Estimated by a model fitted to DFT

{"compound": "F-43m CuI (110)/P42/nmc HgI2 (001) stack", "method": "ML-estimated r²SCAN+rVV10", "work of separation W_sep [J/m^2]": 0.15}
{"compound": "Fm-3m HfC(100) on Fm-3m KCl(100)", "method": "ML-estimated r²SCAN+rVV10", "remark": "this method failed a lab check: work of separation", "work of separation W_sep [J/m^2]": 0.33}
{"compound": "Pm-3m Sr3SnO (110)/P-3m1 TiTe2 (0001) stack", "method": "ML-estimated r²SCAN+rVV10", "work of separation W_sep [J/m^2]": 0.98}
{"compound": "Pbam Y4C5 (010)/P-3m1 HfSe2 (0001) stack", "method": "ML-estimated r²SCAN+rVV10", "remark": "this method failed a lab check: work of separation", "work of separation W_sep [J/m^2]": 1.39}
{"compound": "P6/mmm LaGa2(0001) on R-3m TlSbTe2(0001)", "method": "ML-estimated r²SCAN+rVV10", "remark": "this method failed a lab check: work of separation", "work of separation W_sep [J/m^2]": 1.82}
{"compound": "P4/mmm MnGa (001)/R-3m RbHoSe2 (11-20) stack", "method": "ML-estimated r²SCAN+rVV10", "remark": "this method failed a lab check: work of separation", "work of separation W_sep [J/m^2]": 1.39}
{"compound": "Pm-3m HoHg (110)/P2/c YTaO4 (001) stack", "method": "ML-estimated r²SCAN+rVV10", "remark": "this method failed a lab check: work of separation", "work of separation W_sep [J/m^2]": 1.68}
{"compound": "FeSi-structured RhSi (001)/Pd (111) interface", "method": "ML-estimated r²SCAN+rVV10", "remark": "this method has passed no lab check, and failed one on pairs that react", "work of separation W_sep [J/m^2]": 3.63}
{"compound": "P63/mmc Ti (0001)/Fd-3m LaRu2 (110) stack", "method": "ML-estimated r²SCAN+rVV10", "work of separation W_sep [J/m^2]": 4.71}
{"compound": "Fd-3m TiW (111) [bcc (111)]/P63/mmc MnAs (10-10) stack", "method": "ML-estimated r²SCAN+rVV10", "work of separation W_sep [J/m^2]": 3.23}
{"compound": "Fm-3m VN (100)/P-3m1 Ge2Sb2Te5 (0001) stack", "method": "ML-estimated r²SCAN+rVV10", "remark": "this method failed a lab check: work of separation", "work of separation W_sep [J/m^2]": 0.57}
{"compound": "calcium hexaboride-structured YB6 (111)/Be (0001) interface", "method": "ML-estimated r²SCAN+rVV10", "remark": "this method has passed no lab check, and failed one on pairs that react", "work of separation W_sep [J/m^2]": 2.44}
{"compound": "Im-3m Ra (110)/P212121 BeO2H2 (001) stack", "method": "ML-estimated r²SCAN+rVV10", "remark": "this method failed a lab check: work of separation", "work of separation W_sep [J/m^2]": 0.49}
{"compound": "P42/mnm GeO2 (110)/P-4m2 InGaAs2 (100) [zincblende (110)] stack", "method": "ML-estimated r²SCAN+rVV10", "work of separation W_sep [J/m^2]": 0.69}
{"compound": "Cmc21 Ge2ON2 (100)/Pnma Ca2SiO4 (010) stack", "method": "ML-estimated r²SCAN+rVV10", "work of separation W_sep [J/m^2]": 2.91}
{"compound": "P6/mmm CoSn (10-10)/Pmmn Cu3Al (021) stack", "method": "ML-estimated r²SCAN+rVV10", "work of separation W_sep [J/m^2]": 3.27}
{"compound": "Pnma Bi2S3 (100)/Fm-3m Rb2S (110) stack", "method": "ML-estimated r²SCAN+rVV10", "work of separation W_sep [J/m^2]": 0.5}
{"compound": "Fm-3m Ni (111)/Pm-3n Nb3Ge (111) stack", "method": "ML-estimated r²SCAN+rVV10", "work of separation W_sep [J/m^2]": 3.78}
{"compound": "Pm-3m SmRh (100)/Pnma SrY2O4 (001) stack", "method": "ML-estimated r²SCAN+rVV10", "remark": "this method failed a lab check: work of separation", "work of separation W_sep [J/m^2]": 1.9}
{"compound": "I41/amd Sn(101) on Imm2 Cu2SnTe3(010)", "method": "ML-estimated r²SCAN+rVV10", "work of separation W_sep [J/m^2]": 0.56}
{"compound": "P42/mnm RuO2(100) on I-4 Ni3P(110)", "method": "ML-estimated r²SCAN+rVV10", "work of separation W_sep [J/m^2]": 1.68}
{"compound": "P63mc BeO (10-10)/I4/mmm Ca4Sb2O (001) stack", "method": "ML-estimated r²SCAN+rVV10", "work of separation W_sep [J/m^2]": 0.59}
{"compound": "Pm-3m MgPd (110)/P-1 CaGe2O5 (010) stack", "method": "ML-estimated r²SCAN+rVV10", "remark": "this method failed a lab check: work of separation", "work of separation W_sep [J/m^2]": 0.92}
{"compound": "P63mc CdSe (10-10)/Fm-3m NaI (100) stack", "method": "ML-estimated r²SCAN+rVV10", "work of separation W_sep [J/m^2]": 0.27}